{"formula": "As6AuSc2", "sg": "P2_1/m, monoclinic", "xc": "ML-r²SCAN+rVV10", "compression modulus [GPa]": 86}
{"formula": "Y2TiRuGa3Ge2", "sg": "Amm2", "xc": "ML-r2SCAN", "compression modulus [GPa]": 109}